Properties predicted by machine learning for real and hypothetical materials (not calculations):

With ML-r2SCAN+rVV10, we obtain for Sn6Ge6Bi5Sb10 [Pba2, #32] an absorption of a small sphere in water (700 to 1350 nm) of 2.24 μm²/μm³.
With ML-DFT (r2SCAN), we obtain for Ga2Ca5Y [Immm, #71] an absorption of a small sphere in water (700 to 1350 nm) of 6.37 μm²/μm³.
Calculations on CuNi4Mo [Pmmm, #47] with ML-DFT (r2SCAN) yield an absorption of a small sphere in water (700 to 1350 nm) of 2.87 μm²/μm³.
Calculations on Sr2Se4CoB4 [Fmmm, #69] with ML-DFT (r2SCAN) yield an absorption of a small sphere in water (700 to 1350 nm) of 3.02 μm²/μm³.